Surrogate-model predictions

Task: estimate the ML-estimated HSE06 hybrid DFT result for a defect pair of a Mn interstitial and Si on the Zn site in wurtzite ZnO.
Answer: complex binding energy (energy cost of separating the pair) for Si_Zn²⁺ + Mn_i²⁺ → (Si_Zn-Mn_i)⁴⁺ -1.6 eV

Task: estimate the ML-estimated HSE06 hybrid DFT result for a defect pair of a Mn interstitial and In on the Si site in 4H-SiC (remark: shallow levels aren't counted).
Answer: (+/2+) double donor level above the valence band 0.49 eV

Q: What does ML-HSE06 hybrid DFT give for a defect pair of a Be-site vacancy and Ba on the Be site in wurtzite BeO (P63mc) (remark: shallow levels aren't counted)?
A: The (2−/−) double acceptor level above the valence band is 3.36 eV.

Task: estimate the ML-predicted r2SCAN meta-GGA result for Ge migration by the vacancy mechanism in ZnTe (F-43m) (zinc-blende, on Zn's site, paired with a vacancy of Zn, charge 0).
Answer: migration barrier 1.72 eV

Q: What does estimated HSE06 hybrid DFT give for a defect pair of a C interstitial and Cd on the Si site in alpha-quartz SiO2 (P3221) (remark: shallow levels aren't counted)?
A: The (−/0) acceptor level below the conduction band is 4.46 eV.

Q: What does ML-predicted HSE06 hybrid DFT give for a defect pair of Lu on the In site and Fe on the Ga site in CuAu-type InGaAs2 (compositionally ordered alloy) (remark: shallow levels aren't counted)?
A: The (−/0) acceptor level above the valence band is 0.38 eV.

Task: estimate the ML-estimated HSE06 hybrid DFT result for Ru diffusing interstitially in bulk 2H-MoS2 (P63/mmc) (q=0).
Answer: migration barrier 1.26 eV

Task: estimate the ML-estimated HSE06 hybrid DFT result for a defect pair of a C interstitial and a P-on-Ga antisite in 3C-GaP.
Answer: complex binding energy (energy cost of separating the pair) for Fermi level in the middle of the gap 2.57 eV

Q: What does estimated HSE06 hybrid DFT give for a defect pair of a Hf-site vacancy and N on the O site in baddeleyite-type HfO2?
A: The complex binding energy (energy cost of separating the pair) for Fermi level at the conduction band minimum is -1.02 eV.

Q: What does estimated HSE06 hybrid DFT give for Ti on Ga's site next to interstitial H in zinc-blende GaAs (F-43m) (remark: shallow levels aren't counted)?
A: The (0/+) donor level above the valence band is 0.39 eV.

Task: estimate the estimated HSE06 hybrid DFT result for Al on Zn's site next to interstitial Fe in zinc-blende ZnS (F-43m).
Answer: complex binding energy (energy cost of separating the pair) for Al_Zn⁺ + Fe_i²⁺ → (Al_Zn-Fe_i)³⁺ -0.96 eV

Task: estimate the ML-r2SCAN meta-GGA result for diffusion of the Ca_Si-V_Si complex in fluorite-type CoSi2 (Fm-3m).
Answer: migration barrier 2.29 eV

Task: estimate the estimated HSE06 hybrid DFT result for Zn on Ge's site next to interstitial Mn in diamond-cubic Ge (Fd-3m).
Answer: complex binding energy (energy cost of separating the pair) for Fermi level in the middle of the gap 1.35 eV

Task: estimate the estimated HSE06 hybrid DFT result for a defect pair of Fe on the Si site and B on the Si site in beta-Si3N4.
Answer: complex binding energy (energy cost of separating the pair) for B_Si⁰ + Fe_Si⁰ → (B_Si-Fe_Si)⁰ 0.59 eV

Task: estimate the estimated r2SCAN meta-GGA result for Re diffusing interstitially in rhombohedral YOF (R-3m) (q=+3).
Answer: migration barrier 2.29 eV

Q: What does ML-HSE06 hybrid DFT give for a defect pair of Y on the La site and S on the O site in hexagonal La2O3?
A: The complex binding energy (energy cost of separating the pair) for S_O⁶⁺ + Y_La⁰ → (S_O-Y_La)⁶⁺ is 0.62 eV.

Q: What does ML-estimated HSE06 hybrid DFT give for P on O's site next to Se on O's site in rutile SnO2 (P42/mnm)?
A: The complex binding energy (energy cost of separating the pair) for P_O⁺ + Se_O⁰ → (P_O-Se_O)⁺ is 0.92 eV.

Task: estimate the ML-HSE06 hybrid DFT result for a defect pair of a N interstitial and a H interstitial in rock-salt MgO.
Answer: complex binding energy (energy cost of separating the pair) for H_i⁺ + N_i²⁺ → (H_i-N_i)³⁺ -0.44 eV

Task: estimate the estimated HSE06 hybrid DFT result for a defect pair of Nb on the Al site and Li on the Al site in rhombohedral LaAlO3 (R-3c).
Answer: complex binding energy (energy cost of separating the pair) for neutral pair from neutral constituents 7.29 eV

Q: What does surrogate HSE06 hybrid DFT give for a vacancy of Ga next to interstitial Li in β-Ga2O3 (C2/m)?
A: The complex binding energy (energy cost of separating the pair) for V_Ga³⁻ + Li_i⁺ → (V_Ga-Li_i)²⁻ is 2.84 eV.

Task: estimate the ML-predicted r2SCAN meta-GGA result for diffusion of the Cd_Zr-V_Zr complex in monoclinic ZrO2 (P21/c) (q=-6).
Answer: migration barrier 2.16 eV

Task: estimate the ML-HSE06 hybrid DFT result for a defect pair of P on the Se site and Hf on the W site in 2H-WSe2 (remark: shallow levels aren't counted).
Answer: (3−/2−) triple acceptor level above the valence band 1.23 eV

Q: What does surrogate HSE06 hybrid DFT give for In diffusing interstitially in rutile GeO2 (P42/mnm) (q=+3)?
A: The migration barrier is 0.59 eV.

Q: What does surrogate HSE06 hybrid DFT give for Ga on Hf's site next to Ge on Hf's site in HfZrO4 (Pc) (an ordered alloy)?
A: The complex binding energy (energy cost of separating the pair) for Ga_Hf⁰ + Ge_Hf⁰ → (Ga_Hf-Ge_Hf)⁰ is 0.41 eV.